To the reader: each result here is what a machine-learned model estimates the named functional would give, not a calculation or measurement. Some random noise has been added.

Checked the surrogate r²SCAN+rVV10 work of adhesion (energy per area to part the interface into relaxed surfaces, leaving the impurity where the energy is lower) for the Pt (111)/orthorhombic perovskite-type LaInO₃ (001) junction incorporating 1/3 ML of zirconium (remark: this method failed a lab check: a work of adhesion's change between two substrates) and got 2.6 J m-2.
For the Cr (110)/rock salt-type NbN (110) interface after the addition of 10.4 sulfur atoms per square nanometre (remark: this method has passed no lab check, and failed one on pairs that react), surrogate r²SCAN+rVV10 gives the relaxed work of separation as 1.8 J m-2.
Within surrogate r²SCAN+rVV10, the relaxed separation work for the Zn (0001)/β-NaFeO2-type LiGaO₂ (100) junction incorporating carbon at a dose of 4.2e14 cm^-2 (remark: this method failed a lab check: a work of adhesion's change between two substrates) comes to 1.3 J m-2.
The surrogate r²SCAN+rVV10 data give the work of separation (relaxed separated slabs minus the joined interface, per unit area, with the impurity on its preferred side) for Y (0001) bonded to rock salt-type MgO (001) with 1.50 ML of fluorine in between (remark: this method failed a lab check: a work of adhesion's change between two substrates) as 0.90 J m-2.
Our surrogate r²SCAN+rVV10 estimate of the relaxed work of separation (impurity left on the energetically preferred surface) for the interface between Cu (001) and sinoite-type Si₂N₂O (010) containing 8.7e14 hydrogen atoms per square centimetre (remark: this method failed its lab check) is about 1.56 J m-2.
